1. orthorhombic Th2COSe [No. 66], (100) surface plane: ML-r2SCAN+rVV10 ionization energy 5.20 eV
2. orthorhombic BaAl2O4 [No. 40], (120) surface plane: ML-r²SCAN ionization energy 4.94 eV
3. rhombohedral Cs4MnF6 [No. 167], (11-20) surface plane: ML-r2SCAN+U+rVV10 ionization energy 3.45 eV
4. YSmTe3 [Pnma], (013) surface: ML-r2SCAN+rVV10 (remark: 4f levels left out) ionization energy 5.19 eV
5. monoclinic Ba3MgNiTe4 [No. 5], (101) surface plane: ML-r2SCAN+rVV10 ionization energy 3.61 eV
6. trigonal ordered ZnTe0.25Se0.75 [No. 156], (11-20) surface plane: ML-r2SCAN+rVV10 ionization energy 5.56 eV
7. monoclinic Cs4Ba2Gd2O7 [No. 14], (101) surface plane: ML-r²SCAN ionization energy 2.45 eV
8. trigonal Ni6Sb2O9 [No. 163], (0001) surface plane: ML-r²SCAN ionization energy 4.73 eV
9. orthorhombic NaZnPO4·H2O [No. 33], (110) surface plane: ML-r2SCAN+rVV10 ionization energy 6.34 eV
10. orthorhombic CaLaAgTe2Se [No. 63], (010) surface plane: ML-r2SCAN+rVV10 ionization energy 4.19 eV
11. K2Rb4Te2S [P4/m], (310) surface: ML-r2SCAN+rVV10 ionization energy 2.94 eV
12. cubic RaSrMgMoO6 [No. 216], (100) surface plane: ML-r²SCAN ionization energy 4.36 eV
13. monoclinic LaDy2AgO5 [No. 4], (101) surface plane: ML-r²SCAN (remark: 4f levels left out) ionization energy 4.86 eV
14. triclinic Ba3W3C2N6O7 [No. 2], (001) surface plane: ML-r²SCAN ionization energy 5.08 eV
15. tetragonal AgTlI2 [No. 140], (211) surface plane: ML-r²SCAN ionization energy 5.66 eV
16. monoclinic C3H6N2O4 [No. 14], (010) surface plane: ML-r²SCAN ionization energy 6.52 eV
17. orthorhombic CsTmCdTe3 [No. 63], (001) surface plane: ML-r2SCAN+rVV10 (remark: 4f levels left out) ionization energy 4.59 eV
18. orthorhombic AgScSnS3 [No. 62], (031) surface plane: ML-r2SCAN+rVV10 ionization energy 5.34 eV
19. rhombohedral Mg2HfZrN4 [No. 166], (0001) surface plane: ML-PBEsol ionization energy 3.53 eV
20. hexagonal Zn2YFeO5 [No. 194], (10-10) surface plane: ML-r²SCAN ionization energy 5.04 eV
21. rhombohedral BaTi(BO3)2 [No. 148], (10-14) surface plane: ML-r²SCAN ionization energy 6.21 eV
22. triclinic NdMoO4I [No. 2], (11-1) surface plane: ML-r²SCAN (remark: 4f levels left out) ionization energy 6.66 eV
23. orthorhombic AlAsTe [No. 62], (100) surface plane: ML-r²SCAN ionization energy 5.07 eV
24. cubic MgTe [No. 217], (211) surface plane: ML-r2SCAN+rVV10 ionization energy 5.81 eV
25. monoclinic Gd2Mo3O12, (001) surface plane: ML-r²SCAN ionization energy 7.99 eV
26. hexagonal SrS2 [No. 194], (0001) surface plane: ML-r2SCAN+rVV10 ionization energy 5.95 eV
27. tetragonal SrZrGe3B2O12 [No. 82], (100) surface plane: ML-r2SCAN+rVV10 ionization energy 7.35 eV
28. orthorhombic Sr3GeO [No. 62], (120) surface plane: ML-r²SCAN ionization energy 2.02 eV
29. SeO3 [P21/c], (20-1) surface: ML-r2SCAN+rVV10 ionization energy 9.50 eV
30. monoclinic AlPTe [No. 8], (11-1) surface plane: ML-r2SCAN+rVV10 ionization energy 5.07 eV
31. monoclinic ZnTa2O6 [No. 12], (021) surface plane: ML-PBEsol ionization energy 7.67 eV
32. tetragonal Rb2NbI5Br [No. 107], (101) surface plane: ML-r2SCAN+rVV10 ionization energy 5.09 eV